Surrogate-model predictions

Q: What does estimated r²SCAN+rVV10 give for the I4/mcm Ta2Ni(110)/P63/mcm Zr5Al3C(0001) interface?
A: The interfacial work of separation is 5.07 J/m².

Task: estimate the estimated r²SCAN+rVV10 result for the R-3m KTbS2(10-14)/F-43m InP(100) interface.
Answer: interfacial work of separation 0.74 J/m²

Q: What does estimated r²SCAN+rVV10 give for the Fd-3m ZrW2(110)/R-3m RbLaS2(10-14) interface (remark: this method failed a lab check: work of separation)?
A: The interfacial work of separation is 1.66 J/m².

Task: estimate the estimated r²SCAN+rVV10 result for the P6/mmm YSi2(11-20)/Fm-3m Ag(110) interface.
Answer: interfacial work of separation 1.64 J/m²

Task: estimate the estimated r²SCAN+rVV10 result for the I4/mcm Ir3Si(001)/P21212 Pd7Se4(010) interface.
Answer: interfacial work of separation 3.03 J/m²

Task: estimate the estimated r²SCAN+rVV10 result for the C2/m TaAs2(20-1)/Fm-3m HfC(100) interface.
Answer: interfacial work of separation 1.36 J/m²

Q: What does estimated r²SCAN+rVV10 give for P63/mmc Mg(10-11) on Cmcm HfTe5(010)?
A: The interfacial work of separation is 0.77 J/m².

Task: estimate the estimated r²SCAN+rVV10 result for the Pm-3m ThRh3(110)/I4/mmm Dy2O2Te(103) interface (remark: this method failed a lab check: work of separation).
Answer: interfacial work of separation 2.06 J/m²

Q: What does estimated r²SCAN+rVV10 give for the P213 PdGa(111)/Pm-3m PrB6(111) interface?
A: The interfacial work of separation is 2.06 J/m².

Q: What does estimated r²SCAN+rVV10 give for the Cmcm VB(010)/Pnma TiSi(110) interface?
A: The interfacial work of separation is 4.01 J/m².

Q: What does estimated r²SCAN+rVV10 give for P42/nmc Nb4O5(201) on P-3m1 CaI2(0001) (remark: this method failed a lab check: work of separation)?
A: The interfacial work of separation is 0.3 J/m².

Q: What does estimated r²SCAN+rVV10 give for the Fm-3m CaO(100)/Fm-3m LiCl(100) interface?
A: The interfacial work of separation is 0.35 J/m².

Task: estimate the estimated r²SCAN+rVV10 result for the Fm-3m Al(110)/R-3m KBiS2(10-14) interface (remark: this method failed a lab check: work of separation).
Answer: interfacial work of separation 0.85 J/m²

Q: What does estimated r²SCAN+rVV10 give for Os(0001) on LaInO3(010) (orthorhombic perovskite structure) (remark: this method failed a lab check: a work of adhesion's change between two substrates)?
A: The interfacial work of separation is 2.4 J/m².

Q: What does estimated r²SCAN+rVV10 give for Sr(001) on CaWO4(001) (scheelite structure) (remark: this method failed a lab check: a work of adhesion's change between two substrates)?
A: The interfacial work of separation is 0.96 J/m².

Task: estimate the estimated r²SCAN+rVV10 result for the F-43m InP(110)/P-3m1 Sm2O2S(01-11) interface.
Answer: interfacial work of separation 0.5 J/m²

Q: What does estimated r²SCAN+rVV10 give for the Pm-3m TmAu(110)/Pnnm Ti2Se(100) interface?
A: The interfacial work of separation is 2.65 J/m².

Q: What does estimated r²SCAN+rVV10 give for the Immm RbO(013)/P4/nmm Bi2OS2(001) interface?
A: The interfacial work of separation is 0.2 J/m².

Q: What does estimated r²SCAN+rVV10 give for the Fm-3m ZrC(100)/Fm-3m LaH2(111) interface?
A: The interfacial work of separation is 1.88 J/m².

Q: What does estimated r²SCAN+rVV10 give for the Cmc21 WP2(010)/R-3m PtTe(0001) interface?
A: The interfacial work of separation is 0.49 J/m².

Q: What does estimated r²SCAN+rVV10 give for the Im-3m V(100)/P4/mbm YB4(110) interface?
A: The interfacial work of separation is 4.79 J/m².

Task: estimate the estimated r²SCAN+rVV10 result for Pnma PdSi(101) on Ibam Ti6Ge5(010).
Answer: interfacial work of separation 2.8 J/m²

Q: What does estimated r²SCAN+rVV10 give for the Cmcm CaAg(010)/Pm-3m VTc(110) interface?
A: The interfacial work of separation is 2.18 J/m².

Q: What does estimated r²SCAN+rVV10 give for F-43m BeTe(100) on P63/mmc K3As(10-11)?
A: The interfacial work of separation is 0.94 J/m².

Task: estimate the estimated r²SCAN+rVV10 result for the I41/amd TiO2(112)/Cm InGa3N4(010) [wurtzite (11-20)] interface.
Answer: interfacial work of separation 2 J/m²

Q: What does estimated r²SCAN+rVV10 give for the Fm-3m ThN(100)/Fm-3m K2Pt(110) interface (remark: this method failed a lab check: work of separation)?
A: The interfacial work of separation is 1.07 J/m².

Task: estimate the estimated r²SCAN+rVV10 result for the Cccm SrGa2Te4(110)/P-3m1 TiS2(0001) interface.
Answer: interfacial work of separation 0.31 J/m²

Task: estimate the estimated r²SCAN+rVV10 result for Ir(111) on C(001) (diamond structure) (remark: this method failed its lab check).
Answer: interfacial work of separation 3.72 J/m²

Task: estimate the estimated r²SCAN+rVV10 result for the Pm-3m TmIn3(111)/P63mc ZnO(0001)B interface (remark: this method failed a lab check: work of separation).
Answer: interfacial work of separation 2.52 J/m²

Task: estimate the estimated r²SCAN+rVV10 result for Pt(001) on Sc-terminated ScB2(11−21) (aluminium diboride structure) (remark: this method has passed no lab check, and failed one on pairs that react).
Answer: interfacial work of separation 4.5 J/m²

Q: What does estimated r²SCAN+rVV10 give for Sr(001) on BaO-terminated BaSnO3(001) (cubic perovskite structure) (remark: this method failed a lab check: a work of adhesion's change between two substrates)?
A: The interfacial work of separation is 0.88 J/m².

Task: estimate the estimated r²SCAN+rVV10 result for Im-3m Li(100) on C2/m Y2Si2O7(110) (remark: this method failed a lab check: work of separation).
Answer: interfacial work of separation 1.05 J/m²